| compound | method | remark | electron injection barrier [eV] |
|---|---|---|---|
| VPd2 on Si(001), with segregated Pd | ML-r²SCAN with HSE06 band edges | this method failed a lab check | 0.67 |
| interface between NiAs2 and Ge (110) | ML-r²SCAN with HSE06 band edges | this method failed a lab check | 0.59 |
| interface between HfRh3 and AlGaN2 (000-1) | ML-r²SCAN with HSE06 band edges | this method failed a lab check | 2.02 |
| interface between Y2C and α-Ga2O3 (0001) | ML-r²SCAN with HSE06 band edges | this method failed a lab check | -0.07 |
| interface between TiAl2 and c-BN (110) | ML-r²SCAN with HSE06 band edges | this method failed a lab check | 3.02 |
| interface between Ni2B and diamond (110) | ML-r²SCAN with HSE06 band edges | this method failed a lab check | 4.36 |
| interface between GdB2 and diamond (100) | ML-r²SCAN with HSE06 band edges | this method failed a lab check; 4f levels left out | 4.18 |
| interface between Zr3Si2 and ZnO (000-1) | ML-r²SCAN with HSE06 band edges | this method failed a lab check | 0.13 |
| interface between CoGa3 and SiGe (110) | ML-r²SCAN with HSE06 band edges | this method failed a lab check | 0.72 |
| interface between AuGa and c-BN (001) | ML-r²SCAN with HSE06 band edges | this method failed a lab check | 3.16 |
| interface between TaSn2 and diamond (111) | ML-r²SCAN with HSE06 band edges | this method failed a lab check | 4.04 |
| interface between MgY and Ge (100) | ML-r²SCAN with HSE06 band edges | this method failed a lab check | 0.28 |
| interface between La4Rh3 and InGaAs2 (001) | ML-r²SCAN with HSE06 band edges | this method failed a lab check | -0.42 |
| TiSe on Si(111), with segregated P | ML-r²SCAN with HSE06 band edges | this method failed a lab check | 0.39 |
| interface between ErSi and c-BN (001) | ML-r²SCAN with HSE06 band edges | this method failed a lab check; 4f levels left out | 3.41 |
| interface between ErH2 and β-Ga2O3 (100) | ML-r²SCAN with HSE06 band edges | this method failed a lab check; 4f levels left out | 0.02 |
| interface between HfPd3 and O-terminated diamond (111) | ML-r²SCAN with HSE06 band edges | this method failed a lab check | 3.68 |
| interface between Nb3Ir and AlAs (001) | ML-r²SCAN with HSE06 band edges | this method failed a lab check | 0.80 |
| interface between TiGa3 and O-terminated diamond (110) | ML-r²SCAN with HSE06 band edges | this method failed a lab check | 3.24 |
| interface between HfNi2Ga and β-Ga2O3 (010) | ML-r²SCAN with HSE06 band edges | this method failed a lab check | 0.22 |
| interface between VRh3 and Cd2SeTe (001) | ML-r²SCAN with HSE06 band edges | this method failed a lab check | 0.19 |
| interface between Ta3Au and Si (111) | ML-r²SCAN with HSE06 band edges | this method failed a lab check | 0.39 |
| interface between Sc3RuC4 and 6H-SiC (0001) | ML-r²SCAN with HSE06 band edges | this method failed a lab check | 1.09 |
| interface between ScGe and BP (110) | ML-r²SCAN with HSE06 band edges | this method failed a lab check | 1.30 |